These calculated values have been blurred a little, so none is exact.

With approximate r²SCAN+rVV10, the work of separation without relaxation for 1L BiOCl/TiN(110) (remark: the sheet didn't stay whole) is 2.21 J/m².
For the complex formed by an In substitutional on Hf and a N substitutional on O in monoclinic hafnium(IV) oxide, the approximate r²SCAN metastable E(0/+1) - E_VBM is about 1.21 eV.
This section concerns the complex formed by the C interstitial and the H interstitial in elemental silicon, whose E(0/+1) - E_VBM in approximate HSE06 is about 0.29 eV.
Using approximate PBE0, we find that the E_bind for As_Si⁻¹ + N_O⁻¹ ⇌ (As_Si-N_O)⁻² (positive = bound) for the complex formed by an As substitutional on Si and a N substitutional on O in low quartz (silicon(IV) oxide) (remark: the host may rearrange around As_Si–N_O(-2)) is about -0.4 eV.
In the approximate r²SCAN (VASP, relaxed, k points: 4) description of the a-Ti0.50(Si,Ge)0.50/Si0.5Ge0.5 junction (sample 7) with one Ge atom of the amorphous film (site 3, next to 1 Ti and 3 Si) replaced by As, the Φ_Bn shift is about -0.1 eV.
With exchange and correlation described by approximate r²SCAN+rVV10 with HSE06 band edges, the ΔE_c (top layer relative to the bottom layer) for 1L-MgI2/1L-ZrSe2 is 2.49 eV.
Based on approximate HSE06, the E_CBM - E(-1/+1) for the complex formed by a P substitutional on Si and an O vacancy in hafnium(IV) silicate (#141) is estimated at 1.61 eV.
Using approximate r²SCAN, we find that the E(+1/+2) - E_VBM for F on O's site next to Sr on Hf's site in HfZrO4 (Pc, an ordered alloy) (remark: the host may rearrange around F_O–Sr_Hf(+2); the host may rearrange around F_O–Sr_Hf(+1)) is 0.04 eV.
Turning to a-Ni0.50Si0.50/Si (contact sample 3, dopant: P_Si, plane 2, site 1, NN: 4 Si), the approximate r²SCAN (Ansatz, on VASP's structure, k points: 4) Φ_Bn shift amounts to -0.5 eV.
Result for the complex formed by a Ba substitutional on Hf and a Ti substitutional on Hf in monoclinic hafnium(IV) oxide, approximate PBE0 level, E(-3/-2) - E_VBM: 5.15 eV.
Density functional theory with approximate HSE06 puts the energy with respect to the main interfacial site when replacing Ge in the germanium interior for the GaAs/Ge(110) heterojunction with Al replacing an interfacial Ge atom (1.46·10¹⁴ at./cm²) at about 0.3 eV.
Based on approximate r²SCAN, the max. E_TS over solute jumps for vacancy-mediated F diffusion on the O sublattice in rutile tin(IV) oxide (triply positive) (remark: The guest and the vacancy have formal charges of one sign, so they may repel, and be kept together only by the definition) is estimated at 0.66 eV.
The E_CBM - E(+1/+2) obtained with approximate HSE06 for the complex formed by the H interstitial and the O self-interstitial in c-diindium trioxide is 1.34 eV.
The approximate PBE0 result for the E(-5/-2) - E_VBM of the complex formed by a W substitutional on Hf and the O self-interstitial in ordered Hf0.5Zr0.5O2 (#7, long-range-ordered alloy) (remark: W_Hf–O_i(-5) may not be converged; some electrons of W_Hf–O_i(-5) may be the host's own) is 5.16 eV.
The predicted separation work for an Ir(111)/V-terminated VB2(0001) stack, using approximate r²SCAN+rVV10, is 5.82 J/m².
For the n-type Schottky barrier height of the interface between Hf4CuSi4 and SiGe(001) (remark: this method failed its lab check), approximate r²SCAN with HSE06 band edges yields about 0.31 eV.
According to approximate r²SCAN+rVV10 with HSE06 band edges, the n-type Schottky barrier height for Fm-3m Pd(100) on I4/mmm Ba2ZnN2(001) (remark: this method failed a lab check: a barrier's change between two metals on one substrate) equals about 0.90 eV.
